# Learned estimates of DFT results for possibly hypothetical materials (not calculations)

At the ML-r2SCAN meta-GGA level, SrLa2InO (P4/mmm) shows a reflectance at 450 nm of 50.3 %. At the ML-r2SCAN meta-GGA level, Au2MgSn (Pmmn) shows a Pugh's ductility index (B/G) of 4.92. According to ML-r2SCAN with HSE06 band edges, nitrogen on the tellurium site (NTe) in Cu2BeSiTe4 (I-42m) (remark: further charges may be stable) has a (0/-1) level's depth below the conduction band minimum of 0.80 eV. At the ML-r2SCAN+U level, CaCu2As2Ru2O10 (P-1) shows a net magnetization of 0.025 Bohr magnetons per atom.